Surrogate-model predictions

Calculations on P21/m MoTe2(001) on P63/mmc Mo2GaC(10-10) with estimated r²SCAN+rVV10 yield a work of separation of 0.83 J/m².